Surrogate-model predictions

ML-r2SCAN+rVV10 run on Fm-3m TiN(100) on P4/nmm SrTiN2(001) (remark: this method failed a lab check: work of separation) finished: work per unit area to separate the interface into two free surfaces = 0.76 J m-2
ML-r2SCAN+rVV10 run on Ir(111) on BeO(10−10) (wurtzite structure) (remark: this method failed a lab check: a work of adhesion's change between two substrates) finished: reversible work per unit area to separate the interface into two free surfaces = 0.79 J m-2
ML-r2SCAN+rVV10 run on NdGa2(0001) [P6/mmm]/tantalum disulfide (0001) [P6_3/mmc] interface finished: work per unit area to separate the interface into two free surfaces = 2.42 J m-2
ML-r2SCAN+rVV10 run on La2BiO2(103) [I4/mmm]/CaMg2Sb2(0001) [P-3m1] interface (remark: this method failed a lab check: work of separation) finished: work per unit area to separate the interface into two free surfaces = 0.97 J m-2
ML-r2SCAN+rVV10 run on palladium(111) [Fm-3m]/FeCo(110) [Pm-3m] interface finished: work per unit area to separate the interface into two free surfaces = 4.12 J m-2
ML-r2SCAN+rVV10 run on ditungsten carbide (010) [Pbcn]/dititanium oxide (0001) [P-3m1] interface finished: work per unit area to separate the interface into two free surfaces = 5.49 J m-2
ML-r2SCAN+rVV10 run on R-3m NaHoS2(10-14) on Pbam PbZrO3(100) finished: work per unit area to separate the interface into two free surfaces = 0.83 J m-2
ML-r2SCAN+rVV10 run on thallium indium ditelluride (110) [I4/mcm]/barium zinc oxysulfide (010) [Cmcm] interface finished: work per unit area to separate the interface into two free surfaces = 0.38 J m-2
ML-r2SCAN+rVV10 run on Fm-3m ZrN(100) on P63/mmc NiSb(10-10) finished: work per unit area to separate the interface into two free surfaces = 1.42 J m-2
ML-r2SCAN+rVV10 run on Ti4O5(001) [I4/m]/sodium(100) [Im-3m] interface finished: work per unit area to separate the interface into two free surfaces = 0.58 J m-2
ML-r2SCAN+rVV10 run on yttrium sesquicarbide (110) [I-43d]/zinc telluride (110) [F-43m] interface (remark: this method failed a lab check: work of separation) finished: work per unit area to separate the interface into two free surfaces = 1.44 J m-2
ML-r2SCAN+rVV10 run on P-3m1 SiTe2(0001) on R-3m Bi2Te3(0001) (remark: this method failed a lab check: work of separation) finished: work per unit area to separate the interface into two free surfaces = 0.24 J m-2